Rough figures, taken from calculations and perturbed at random

compound & space group & system & theory & transition level above valence band (-2/-3) [eV] \\
\hline
HfO2 & No. 29 & nearest-neighbor Si_Hf–v_O pair & approximate hybrid DFT (HSE06) & 5.55 \\